Estimates for ideal, clean interfaces

According to ML-predicted r2SCAN+rVV10, orthorhombic NiSb2(010)/cubic K(100) has a separation work of 1.2 J/m2. At the ML-predicted r2SCAN+rVV10 level, orthorhombic Nb5B6(010)/cubic LiH(100) (remark: this method failed a lab check: work of separation) shows a separation work of 1.5 J/m2. At the ML-predicted r2SCAN+rVV10 level, P-3m1 PtSe2(0001) on Cmcm KCuO2(110) (remark: this method failed a lab check: work of separation) shows a separation work of 0.3 J/m2. According to ML-predicted r2SCAN+rVV10, monoclinic MoTe2(001)/orthorhombic W2C(101) has a separation work of 2 J/m2. According to ML-predicted r2SCAN+rVV10, Pm-3m MgPd(100) on Pm-3m LuMg(100) has a separation work of 3.7 J/m2. At the ML-predicted r2SCAN+rVV10 level, Al(111) bonded to TaN-ended ε-TaN-structured TaN(0001) (remark: this method has passed no lab check, and failed one on pairs that react) shows an ideal work of separation (W_sep) of 2.2 J/m2. At the ML-predicted r2SCAN+rVV10 level, monoclinic TaAs2(10-1)/hexagonal LaSeF(10-14) (remark: this method failed a lab check: work of separation) shows a separation work of 0.7 J/m2. According to ML-predicted r2SCAN+rVV10, tetragonal CdZnTe2(100) [zincblende (110)]/cubic Cu3TaS4(110) has a separation work of 0.6 J/m2. At the ML-predicted r2SCAN+rVV10 level, cubic Fe3Al(110)/cubic Ta(110) shows a separation work of 4.7 J/m2. At the ML-predicted r2SCAN+rVV10 level, trigonal TiSe2(0001)/cubic ZnGa2O4(111) (remark: this method failed a lab check: work of separation) shows a separation work of 0.8 J/m2. At the ML-predicted r2SCAN+rVV10 level, tetragonal Ba2HfS4(110)/trigonal CaZn2P2(0001) shows a separation work of 0.5 J/m2. According to ML-predicted r2SCAN+rVV10, Pm-3m HfRu(100) on F-43m ZnS(110) (remark: this method failed a lab check: work of separation) has a separation work of 2.3 J/m2. At the ML-predicted r2SCAN+rVV10 level, cubic CdTe(100)/rhombohedral CuAlO2(01-12) shows a separation work of 0.4 J/m2. At the ML-predicted r2SCAN+rVV10 level, cubic V3Sn(100)/orthorhombic CsS(101) (remark: this method failed a lab check: work of separation) shows a separation work of 1.6 J/m2. According to ML-predicted r2SCAN+rVV10, hexagonal MgB2(0001)/orthorhombic ZrGe(001) has a separation work of 3.4 J/m2. At the ML-predicted r2SCAN+rVV10 level, orthorhombic IrGe(001)/cubic Au(100) shows a separation work of 2.4 J/m2. At the ML-predicted r2SCAN+rVV10 level, tetragonal In(001)/trigonal ZrSe2(0001) (remark: this method failed a lab check: work of separation) shows a separation work of 0.5 J/m2. According to ML-predicted r2SCAN+rVV10, tetragonal GeO2(100)/tetragonal CaHCl(001) has a separation work of 0.3 J/m2. At the ML-predicted r2SCAN+rVV10 level, cubic ScPt3(111)/hexagonal LaZn5(0001) shows a separation work of 3.6 J/m2. At the ML-predicted r2SCAN+rVV10 level, orthorhombic SrRuO3(100)/cubic FeSi(110) (remark: this method failed a lab check: work of separation) shows a separation work of 2.3 J/m2. According to ML-predicted r2SCAN+rVV10, rhombohedral CdCN2(11-20)/cubic ZnS(110) has a separation work of 0.7 J/m2. At the ML-predicted r2SCAN+rVV10 level, Fm-3m ThP(100) on Fd-3m LaPt2(100) shows a separation work of 2.1 J/m2.